To the reader: each result here is what a machine-learned model estimates the named functional would give, not a calculation or measurement. Some random noise has been added.

Within the surrogate r2SCAN approximation, the energy of segregation (dopant at the optimal interface site minus dopant in the semiconductor) for Ta at an interstitial site at the interface of Si(001) with an overlayer of Yb (fcc) (remark: an idealized interface) takes the value about -1.1 eV.
This section concerns an O atom occupying a Si lattice site adjacent to interstitial O in zinc blende SiGe (F4̄3m, no. 216, modeled as an ordered alloy), whose binding energy (positive if they attract) (between neutral defects) in surrogate HSE06 is about 1.80 eV.
The surrogate HSE06 binding energy of the complex for neutral defects (> 0 is attractive) for the C–Mo complex (C_i–Mo_i) in quartz-type GeO2 is about 3.9 eV.
For the Ti interstitial attached to the Te2V complex in diamond cubic silicon (remark: all defects neutral), the stepwise interstitial binding energy expected from surrogate HSE06 is about 2.2 eV.
Method: surrogate HSE06; property: binding energy (positive if they attract) (between neutral defects); structure: Mo_i-Fe_i in zinc-blende InP (No. 216); value: 1.9 eV.
The surrogate r2SCAN data give the best-site segregation energy (interface minus semiconductor interior) for one Ti atom in an interstitial position at an interface site in the Pt$_2$Si/Si(111) stack (remark: an idealized interface) as about -2.25 eV.
Turning to the Sn-on-Si substitution at the junction of K and Si(001) (remark: an idealized interface), the surrogate r2SCAN segregation energy (minimum dopant energy over interface sites minus its energy within the semiconductor) amounts to about -0.98 eV.
For the impurity-modified work of separation of In(101) on Sr-terminated SrMoO$_3$(001) with O at a coverage of 1.12 ML where the two meet (remark: not checked against measurements), surrogate r2SCAN yields 1.53 J m⁻².
With exchange and correlation described by surrogate r2SCAN, the relaxed work of separation (impurity left on the energetically preferred surface) for Cu(111) deposited over a sheet density of 5.8e14 O atoms per cm² on N-terminated tungsten carbide-structured TaN(10-12) (remark: not checked against measurements) is about 0.5 J m⁻².
If you need the pair binding energy for neutral pair from neutral constituents (isolated defects minus complex) for Co on Ge's site next to Zr on Si's site in zinc-blende SiGe (F-43m, an ordered alloy), surrogate HSE06 gives about 1.6 eV.
Checked the surrogate HSE06 binding energy (positive if they attract) (between neutral defects) for Be on Ge's site next to La on Ge's site in diamond-cubic Ge (Fd-3m) and got 1.2 eV.
Applied to the Al-Zn pair (Al_Si–Zn_Si) in diamond cubic Si (#227), surrogate HSE06 gives the binding energy (neutral defects, > 0 is attractive) as about 0.31 eV.
With exchange and correlation described by surrogate HSE06, the E_b (energy released on pairing) for neutral defects for a Na–Pd defect pair (Na_i–Pd_Ga) in GaP is 1.2 eV.
